Machine-learning estimates, not calculations

When C on In's site next to Lu on In's site in zinc-blende InP [F-43m] is calculated with estimated HSE, the binding energy E$_{b}$ ((C$_{In}$–Lu$_{In}$)′ formed from C$_{In}$′ + Lu$_{In}^{×}$, energy released on pairing) is 0.33 eV.
When the Sr$_{Si}$-Ni$_{i}$ complex in Si is calculated with ML-predicted HSE (remark: shallow levels aren't counted), the acceptor ionization energy (0/-) is 1.01 eV.
We ran estimated HSE on K on Ca's site next to interstitial K in CaF2 [Fm-3m] and found that its binding energy E$_{b}$ ((K$_{Ca}$–K$_{i}$)$^{••}$ formed from K$_{Ca}^{•}$ + K$_{i}^{•}$, energy released on pairing) is 0.09 eV.
We ran ML-estimated r²SCAN on F migration by the interstitial mechanism in Rh [Fm-3m] (fcc) and found that its migration barrier is 1.03 eV.
We ran surrogate HSE on the Mg$_{In}$-Mn$_{i}$ complex in bixbyite In$_{2}$O$_{3}$ [Ia$\bar{3}$, no. 206] and found that its binding energy E$_{b}$ (Fermi level at the host's own trapped hole's level, energy released on pairing) is 1.19 eV.
When vacancy-assisted diffusion of substitutional Si on Al sites in AlAs (2- charge state) is calculated with estimated r²SCAN, the migration barrier is 2.31 eV.
When Re on La's site next to interstitial Na in rhombohedral LaAlO3 [R-3c] is calculated with ML-HSE, the binding energy E$_{b}$ (neutral pair from neutral constituents, energy released on pairing) is 1.63 eV.
We ran ML-estimated HSE on the Y$_{Ga}$-C$_{i}$ complex in β-Ga$_{2}$O$_{3}$ and found that its binding energy E$_{b}$ (n-type limit, E$_{F}$ = E$_{c}$, energy released on pairing) is 0.29 eV.
When the Ca$_{Zr}$-O$_{Zr}$ complex in monoclinic O$_{2}$Zr is calculated with surrogate HSE (remark: shallow levels aren't counted), the (4-/6-) charge transition level above the VBM is 4.65 eV.
We ran surrogate HSE on the Sc$_{Cd}$-Si$_{Cd}$ complex in CdTe and found that its binding energy E$_{b}$ ((Sc$_{Cd}$–Si$_{Cd}$)$^{•}$ formed from Sc$_{Cd}^{•}$ + Si$_{Cd}^{×}$, energy released on pairing) is 0.2 eV.
When the Sn$_{Hf}$-Be$_{i}$ complex in monoclinic HfO$_{2}$ is calculated with estimated HSE (remark: shallow levels aren't counted), the (0/2-) charge transition level above the VBM is 4.89 eV.
We ran ML-predicted HSE on As on Sc's site next to Ga on Sc's site in cubic Sc2O3 [Ia-3] and found that its binding energy E$_{b}$ ((As$_{Sc}$–Ga$_{Sc}$)$^{×}$ formed from As$_{Sc}^{×}$ + Ga$_{Sc}^{×}$, energy released on pairing) is 0.27 eV.